Output of a DFT surrogate:

Ca2MgMoO6 (Fm-3m), Mg and Mo on each other's sites, charge: 0 by ML-r²SCAN -> formation energy of a close antisite pair 3.36 eV
Bi2Te2O9 (#60), single Bi ↔ Te site swap, charge: 0 by ML-r²SCAN -> formation energy of a close antisite pair 2.95 eV
GaAlGe (F-43m), Ga and Al on each other's sites, charge: 0 by ML-r²SCAN -> formation energy of a close antisite pair 0.04 eV
SnSe (#225), single Se ↔ Sn site swap, charge: 0 by ML-r²SCAN -> formation energy of a close antisite pair 2.12 eV
Y4MgAs4Te (#139), single Y ↔ As site swap, charge: 0 by ML-r2SCAN+rVV10 -> formation energy of a close antisite pair 6.18 eV
Rh2SF2 (#12), single F ↔ S site swap, charge: 0 by ML-r²SCAN -> formation energy of a close antisite pair 2.01 eV
Rh2MnAl (#225), single Al ↔ Mn site swap, charge: 0 by ML-r²SCAN -> formation energy of a close antisite pair 0.32 eV
MgCdSe2 (#8), single Mg ↔ Cd site swap, charge: 0 by ML-r2SCAN+rVV10 -> formation energy of a close antisite pair -0.01 eV
FeCuRh6 (#194), single Cu ↔ Rh site swap, charge: 0 by ML-r²SCAN -> formation energy of a close antisite pair -0.11 eV
ScW2Mo (#156), single W ↔ Mo site swap, charge: 0 by ML-r²SCAN -> formation energy of a close antisite pair -0.26 eV
V4P3 (C2/m), P and V on each other's sites, charge: 0 by ML-r²SCAN -> formation energy of a close antisite pair 5.18 eV
Ag5Cd3 (Cmmm), Ag and Cd on each other's sites, charge: 0 by ML-r²SCAN -> formation energy of a close antisite pair 0.00 eV
In2GeAs2WO14 (#33), single W ↔ O site swap, charge: 0 by ML-r²SCAN -> formation energy of a close antisite pair 9.06 eV
MgTcO3 (#148), single Tc ↔ Mg site swap, charge: 0 by ML-r²SCAN -> formation energy of a close antisite pair 2.06 eV
PtS (#131), single Pt ↔ S site swap, charge: 0 by ML-r²SCAN -> formation energy of a close antisite pair 4.13 eV
Pt3Al4 (#12), single Pt ↔ Al site swap, charge: 0 by ML-r²SCAN -> formation energy of a close antisite pair 2.39 eV
GaN (#216), single N ↔ Ga site swap, charge: 0 by ML-r²SCAN -> formation energy of a close antisite pair 13.08 eV
Ni2Ga2O5 (#51), single Ga ↔ Ni site swap, charge: 0 by ML-r²SCAN -> formation energy of a close antisite pair 0.48 eV
Ni2Zn3 (#164), single Zn ↔ Ni site swap, charge: 0 by ML-r²SCAN -> formation energy of a close antisite pair 0.61 eV
AlO(NO3) (P21/c), O and N on each other's sites, charge: 0 by ML-r²SCAN -> formation energy of a close antisite pair 5.06 eV
CaPdAgZn (#160), single Pd ↔ Ca site swap, charge: 0 by ML-r²SCAN -> formation energy of a close antisite pair 1.99 eV
Y2CdSe4 (#227), single Y ↔ Cd site swap, charge: 0 by ML-r2SCAN+rVV10 -> formation energy of a close antisite pair 1.43 eV
Sr4Np2B3H9N18 (#14), single B ↔ H site swap, charge: 0 by ML-r²SCAN -> formation energy of a close antisite pair 1.17 eV
pyrochlore Lu2Ru2O7, single Ru ↔ Lu site swap, charge: 0 by ML-r²SCAN -> formation energy of a close antisite pair 3.16 eV
Nb2NSi (P63/mmc), N and Si on each other's sites, charge: 0 by ML-r²SCAN -> formation energy of a close antisite pair 4.29 eV
PdAu2Zn (#123), single Au ↔ Zn site swap, charge: 0 by ML-r²SCAN -> formation energy of a close antisite pair 0.29 eV
RuPtO4 (#109), single Pt ↔ Ru site swap, charge: 0 by ML-r²SCAN -> formation energy of a close antisite pair 0.11 eV
ZnTiO3 (#148), single Zn ↔ Ti site swap, charge: 0 by ML-r2SCAN+U -> formation energy of a close antisite pair 1.07 eV
Nb2Fe3Ru3 (Cm), Ru and Nb on each other's sites, charge: 0 by ML-r²SCAN -> formation energy of a close antisite pair -0.20 eV
LaFe3Co3PPt9 (#8), single Fe ↔ Co site swap, charge: 0 by ML-r²SCAN -> formation energy of a close antisite pair 0.09 eV
Ho6AlGa2SnHg3 (P-6m2), Al and Sn on each other's sites, charge: 0 by ML-r²SCAN -> formation energy of a close antisite pair 0.19 eV
NaFeO2 (#92), single Fe ↔ Na site swap, charge: 0 by ML-r2SCAN+U -> formation energy of a close antisite pair 2.19 eV